Properties predicted by machine learning for materials that may not exist (not first-principles results).

| Formula | Symmetry | Case | Functional | Remark | Result |
|---|---|---|---|---|---|
| amorphous La2O3-Al2O3-SrO (molar ratio 44.5:23.5:31.9) | - | - | ML-r2SCAN+rVV10 | a learned potential made the glass | Young's modulus 77 GPa |
| HgIn2TeS3 | P2/m | - | ML-r2SCAN+rVV10 | - | shear modulus μ 15.4 GPa |
| junction between GaAs1−xSbx (x = 0.6875) and InxGa1−xAs (x = 0.5), coherently strained to (001)-oriented AlAs | - | - | ML-HSE06+SOC | this method failed a lab check | conduction band offset (In0.5Ga0.5As relative to GaAs0.3125Sb0.6875) -0.56 eV |
| Fd-3m LaRh2(110) on P63mc AlN(10-10) | - | - | ML-r2SCAN+rVV10 with HSE06 band edges | this method failed a lab check | electron Schottky barrier 2.98 eV |
| SiO2/In3N interface | - | - | ML-r2SCAN | a learned potential made the glass | ideal work of separation with unrelaxed surfaces 0.21 J m-2 |
| tetragonal TiAl(110) covered by cubic Laves phase YRh2(100) | - | - | ML-r2SCAN+rVV10 | this method failed a lab check | work of separation per unit area 3.86 J m-2 |
| AgMoPS | R3m | - | ML-r2SCAN+rVV10 | - | bulk modulus K 116 GPa |
| Zr2B2Ti | R-3m | - | ML-PBEsol | - | electron-phonon resistivity at 300 K 27.9 micro-ohm cm |
| Ta8B3RuS8 | R3 | - | ML-HSE06 | - | estimated energy band gap 0.00 eV |
| SnCuFe2Ge | Pmma | - | ML-r2SCAN+rVV10 | - | shear modulus μ 64 GPa |
| hexagonal Nd(0001) on top of rhombohedral InSe(0001) | - | - | ML-r2SCAN+rVV10 with HSE06 band edges | this method failed a lab check; 4f levels left out | electron Schottky barrier 0.70 eV |
| Ir7CoAg24O48 | P-1 | - | ML-r2SCAN | - | formation energy per atom -0.39 eV atom⁻¹ |
| ZnCdO2 | Pna21 | substitutional N impurity at the O site (N_O) | ML-r2SCAN with HSE06 band edges | further charges may be stable | (0/1−) level relative to the valence band maximum 1.46 eV |
| Cr4Ti3Ge4 | Immm | - | ML-r2SCAN | - | electron-phonon resistivity at 300 K 105 micro-ohm cm |
| amorphous Ge32Si12Ga6S42Se8 | - | - | ML-r2SCAN+D3 | a learned potential made the glass | E_form -0.30 eV atom⁻¹ |
| Lu2ScAlO6 | P21/c | (010) surface, from the bulk band edges | ML-r2SCAN | - | E_vac − E_VBM 6.79 eV |